# A fitted model's guesses for real and hypothetical materials

Calculations on Cs5Rb3F8 in R-3m with ML-r²SCAN yield a mean electron effective mass of 0.45 m_e. With ML-r2SCAN+rVV10, we obtain for CaMg3Pb4S8 (calcium magnesium lead sulfide) in Fd-3m, #227 a mean electron effective mass of 0.39 m_e.